Predictions of a model fitted to DFT for known or invented materials (not first-principles results).

ML-r2SCAN+rVV10 gives cubic Ca2AlVO6 [P4332, #212] a hole mass of 2.27 m_e.
ML-r2SCAN meta-GGA predicts that rhombohedral As2Te2O9 [R-3c, #167] has a hole mass of 1.45 m_e.
ML-r2SCAN+U predicts that tetragonal BaPbSnF6 [P4/nmm, #129] has a hole mass of 3.3 m_e.
ML-r2SCAN+rVV10 gives SiH4 [C2/c] a hole mass of 2.56 m_e.
ML-r2SCAN meta-GGA predicts that tetragonal LiNbO3 (lithium niobate) [P4mm, #99] has a hole mass of 1.91 m_e.
ML-r2SCAN+rVV10 gives monoclinic CaCe2CdI6Br6 [C2/m, #12] a hole mass of 2.38 m_e.
ML-r2SCAN+rVV10 gives trigonal BaCa2Sb2 [P-3m1, #164] a hole mass of 1.13 m_e.
ML-r2SCAN meta-GGA predicts that tetragonal Cu6Ta2SnS8 [P-4m2, #115] has a hole mass of 1.58 m_e.
ML-r2SCAN meta-GGA predicts that Ag3RuF7 [Cm] has a hole mass of 7.9 m_e.
ML-r2SCAN meta-GGA predicts that orthorhombic MnZr2TaO8 [Pmm2, #25] has a hole mass of 3.08 m_e.
ML-r2SCAN+rVV10 predicts that monoclinic KRbSiTe3 [C2/m, #12] has a hole mass of 1.20 m_e.
ML-r2SCAN meta-GGA gives triclinic PdInF6 [P-1, #2] a hole mass of 10.8 m_e.
ML-r2SCAN+rVV10 gives Si14H11LiO4 [P-1] a hole mass of 1.64 m_e.
ML-r2SCAN+rVV10 predicts that monoclinic Sr6Bi2SbP [P21/c, #14] has a hole mass of 2.08 m_e.
ML-r2SCAN, without spin-orbit coupling, averaged at 300 K, over all directions predicts that rhombohedral InThSe3 [R-3, #148] has an average hole effective mass of 1.07 m_e.
ML-r2SCAN+U predicts that monoclinic FeWF5 [C2/c, #15] has a hole mass of 12.5 m_e.
ML-r2SCAN meta-GGA predicts that tetragonal Ba2YWO6 [P42/m, #84] has a hole mass of 4.3 m_e.
ML-r2SCAN, averaged at 300 K, over all directions gives triclinic Be8Si3Sn4GeN16 [P-1, #2] an average hole effective mass of 1.41 m_e.
ML-r2SCAN meta-GGA gives KBiTeO6 [P212121] a hole mass of 14.6 m_e.
ML-r2SCAN, without spin-orbit coupling, averaged at 300 K, over all directions gives orthorhombic SrZnAl2S5 [C222, #21] an average hole effective mass of 1.36 m_e.
ML-r2SCAN meta-GGA gives cubic Cd3In2Ge3O12 [Ia-3d, #230] a hole mass of 7.6 m_e.
ML-r2SCAN+rVV10 gives tetragonal FrLiBr3 [I4/mmm, #139] a hole mass of 1.69 m_e.
ML-r2SCAN+U predicts that triclinic RbAl4P6O25 [P-1, #2] has a hole mass of 9.9 m_e.
ML-r2SCAN meta-GGA predicts that tetragonal Sr3SnO4 [P4/mmm, #123] has a hole mass of 0.242 m_e.